crystal; symmetry; system; functional; remark; formation energy ΔEf with the Fermi level at the center of the bandgap [eV]
TmZnAsO; R-3m, rhombohedral; Al on the Zn site, under the most favorable growth conditions for the defect; ML-r2SCAN with HSE06 band edges; further charges may be stable; 1.62